## In0.0625Ga0.9375As/Zn0.0625Mg0.9375S heterostructure on GaAs(001)
ML-HSE06 with spin–orbit coupling results
remark: this method failed a lab check
VBO (In0.0625Ga0.9375As relative to Zn0.0625Mg0.9375S): 2.4 eV

## AlAs0.875P0.125/Si heterostructure on GaP(001)
ML-HSE06 with spin–orbit coupling results
remark: this method failed a lab check
VBO (AlAs0.875P0.125 relative to Si): -0.2 eV

## GaAs0.4375P0.5625/GaAs on InP(001)
ML-HSE06 with spin–orbit coupling results
remark: this method failed a lab check
VBO (GaAs0.4375P0.5625 relative to GaAs): -0.1 eV

## In0.75Al0.25P/AlAs0.875Sb0.125 on InP0.75Sb0.25(001)
ML-HSE06 with spin–orbit coupling results
remark: this method failed a lab check
VBO (In0.75Al0.25P relative to AlAs0.875Sb0.125): -0.2 eV

## InAs/CdS heterostructure on InAs(001)
ML-HSE06 with spin–orbit coupling results
remark: this method failed a lab check
VBO (InAs relative to CdS): 1.1 eV

## In0.5625Ga0.4375As/In0.5Al0.5As0.375P0.625 heterostructure on InAs(110)
ML-HSE06 with spin–orbit coupling results
remark: this method failed a lab check
VBO (In0.5625Ga0.4375As relative to In0.5Al0.5As0.375P0.625): 0.3 eV

## AlAs0.375P0.625/GaAs0.875Sb0.125 heterostructure on GaAs(001)
ML-HSE06 with spin–orbit coupling results
remark: this method failed a lab check
VBO (AlAs0.375P0.625 relative to GaAs0.875Sb0.125): -1.0 eV

## In0.4375Al0.5625As/In0.375Al0.625As0.625P0.375 on AlAs0.25Sb0.75(001)
ML-HSE06 with spin–orbit coupling results
remark: this method failed a lab check
VBO (In0.4375Al0.5625As relative to In0.375Al0.625As0.625P0.375): 0.1 eV

## Hg0.0625Mg0.9375S/Si0.46875Ge0.4375Sn0.09375 on GaAs(001)
ML-HSE06 with spin–orbit coupling results
remark: this method failed a lab check
VBO (Hg0.0625Mg0.9375S relative to Si0.46875Ge0.4375Sn0.09375): -2.3 eV

## In0.25Ga0.75As0.6875Sb0.3125/Hg0.375Mg0.625S0.8125Te0.1875 heterostructure on InP(001)
ML-HSE06 with spin–orbit coupling results
remark: this method failed a lab check
VBO (In0.25Ga0.75As0.6875Sb0.3125 relative to Hg0.375Mg0.625S0.8125Te0.1875): 1.2 eV

## In0.25Ga0.75As/In0.1875Al0.8125As0.9375Sb0.0625 heterostructure on AlAs0.625Sb0.375(001)
ML-HSE06 with spin–orbit coupling results
remark: this method failed a lab check
VBO (In0.25Ga0.75As relative to In0.1875Al0.8125As0.9375Sb0.0625): 0.4 eV

## InAs/In0.4375Al0.5625As0.625Sb0.375 heterostructure on InAs(001)
ML-HSE06 with spin–orbit coupling results
remark: this method failed a lab check
VBO (InAs relative to In0.4375Al0.5625As0.625Sb0.375): -0.1 eV

## In0.4375Al0.5625As0.25P0.75/AlAs0.1875Sb0.8125 on Ge(001)
ML-HSE06 with spin–orbit coupling results
remark: this method failed a lab check
VBO (In0.4375Al0.5625As0.25P0.75 relative to AlAs0.1875Sb0.8125): -1.2 eV

## Cd0.4375Mg0.5625S0.875Te0.125/Al0.375Ga0.625As0.3125Sb0.6875 heterostructure on InP(001)
ML-HSE06 with spin–orbit coupling results
remark: this method failed a lab check
VBO (Cd0.4375Mg0.5625S0.875Te0.125 relative to Al0.375Ga0.625As0.3125Sb0.6875): -1.8 eV

## In0.875Al0.125As0.25P0.75/In0.9375Ga0.0625As0.25P0.75 on InAs0.9375P0.0625(110)
ML-HSE06 with spin–orbit coupling results
remark: this method failed a lab check
VBO (In0.875Al0.125As0.25P0.75 relative to In0.9375Ga0.0625As0.25P0.75): 0.0 eV

## Zn0.1875Cd0.8125S/InAs0.6875P0.3125 heterostructure on In0.625Al0.375As(001)
ML-HSE06 with spin–orbit coupling results
remark: this method failed a lab check
VBO (Zn0.1875Cd0.8125S relative to InAs0.6875P0.3125): -1.2 eV

## In0.1875Ga0.8125As/In0.8125Ga0.1875P heterostructure on InP(001)
ML-HSE06 with spin–orbit coupling results
remark: this method failed a lab check
VBO (In0.1875Ga0.8125As relative to In0.8125Ga0.1875P): 0.5 eV

## InAs/InSb heterostructure on GaSb(110)
ML-HSE06 with spin–orbit coupling results
remark: this method failed a lab check
VBO (InAs relative to InSb): -1.0 eV

## ZnO/Mg0.375Cd0.25Hg0.375O on Al0.1875Ga0.8125N(0001)
ML-HSE06 with spin–orbit coupling results
remark: this method failed a lab check
VBO (ZnO relative to Mg0.375Cd0.25Hg0.375O): 0.1 eV

## In0.25Ga0.75As0.1875Sb0.8125/In0.9375Al0.0625As0.8125Sb0.1875 on InP0.625Sb0.375(001)
ML-HSE06 with spin–orbit coupling results
remark: this method failed a lab check
VBO (In0.25Ga0.75As0.1875Sb0.8125 relative to In0.9375Al0.0625As0.8125Sb0.1875): 0.4 eV

## Si0.65625Ge0.3125Sn0.03125/Si0.1875Ge0.6875Sn0.125 heterostructure on Si0.25Ge0.75(001)
ML-HSE06 with spin–orbit coupling results
remark: this method failed a lab check
VBO (Si0.65625Ge0.3125Sn0.03125 relative to Si0.1875Ge0.6875Sn0.125): -0.6 eV

## Al0.0625Ga0.9375As0.3125P0.6875/Al0.4375Ga0.5625As on ZnS0.5Se0.5(110)
ML-HSE06 with spin–orbit coupling results
remark: this method failed a lab check
VBO (Al0.0625Ga0.9375As0.3125P0.6875 relative to Al0.4375Ga0.5625As): -0.2 eV

## In0.1875Ga0.8125As/AlAs heterostructure on GaP0.5625Sb0.4375(001)
ML-HSE06 with spin–orbit coupling results
remark: this method failed a lab check
VBO (In0.1875Ga0.8125As relative to AlAs): 0.6 eV

## Al0.8125Ga0.1875P/GaP heterostructure on Al0.6875Ga0.3125P(001)
ML-HSE06 with spin–orbit coupling results
remark: this method failed a lab check
VBO (Al0.8125Ga0.1875P relative to GaP): -0.5 eV